Machine-learning estimates, not calculations

CaF2 (calcium fluoride) in Fm-3m, tin interstitial migration, fluorite-type, charge state +4 / ML-HSE / migration barrier 2.45 eV